{"formula": "RbSrVS4", "sg": "P21/m", "xc": "ML-r²SCAN+rVV10 shifted to the HSE06 gap", "double refraction for 589 nm light": 0.138}
{"formula": "HoAgSn", "sg": "P63mc", "xc": "ML-DFT (r2SCAN)", "CIELAB lightness L*": 79.8}
{"formula": "K3Ni2NbO6", "sg": "No. 12", "xc": "ML-r²SCAN+U", "maximum on-site magnetic moment [μB]": 1.72}
{"formula": "TiNiAuZn", "sg": "No. 216", "xc": "ML-DFT (r2SCAN)", "product of electrical resistivity ρ and carrier mean free path λ [×10⁻¹⁶ Ω m²]": 9.3}
{"formula": "TiV2Tc2Co", "sg": "P42/mmc", "xc": "ML-DFT (r2SCAN)", "Young's modulus [GPa]": 260}
{"formula": "Na2TiSi3O9", "sg": "No. 176", "case": "for T = 300 K", "xc": "ML-DFT (r2SCAN)", "lattice contribution to the thermal conductivity with 100 nm grains [W/(m K)]": 1.98}
{"formula": "RhPdCuSn", "sg": "No. 47", "xc": "ML-DFT (r2SCAN)", "ρλ product along the best axis [×10⁻¹⁶ Ω m²]": 15.4}
{"formula": "La3AgSiSe7", "sg": "No. 173", "case": "Ag on the La site, under the most favorable growth conditions for the defect", "xc": "ML-r²SCAN with HSE06 band edges", "remark": "further charges may be stable", "formation energy in the 0 charge state with the Fermi level at the valence band maximum [eV]": 1.92}
{"formula": "K2CuBr3", "sg": "No. 62", "xc": "ML-r²SCAN+rVV10", "pressure derivative of the band gap [meV/GPa]": 139}
{"formula": "TiZn3Ga3", "sg": "No. 166", "xc": "ML-DFT (r2SCAN)", "CIELAB lightness L*": 77.6}
{"formula": "Ba2Ca2Y2Zn17", "sg": "P4/nmm", "xc": "ML-DFT (r2SCAN)", "ε″ (interband, 1.25 eV)": 29.1}
{"formula": "LiAcS2", "sg": "P21/c", "xc": "ML-DFT (r2SCAN)", "energy separation between the two highest valence bands [eV]": 0.096}
{"formula": "Ba3Rh4Zn4", "sg": "No. 217", "xc": "ML-DFT (r2SCAN)", "imaginary relative permittivity (2nk) at 633 nm": 17.7}
{"formula": "GeF4", "sg": "No. 139", "xc": "ML-r²SCAN and r²SCAN+rVV10", "electronic polarizability [Å³ per formula unit]": 4.13}
{"formula": "FeInMoO6", "sg": "No. 4", "xc": "ML-r²SCAN+U shifted to the HSE06 gap", "energy at which direct absorption first reaches 1 per micrometre [eV]": 3.14}
{"formula": "Mn4Sb3Te", "sg": "No. 12", "xc": "ML-DFT (r2SCAN)", "ε″ (interband, 3 eV)": 11.4}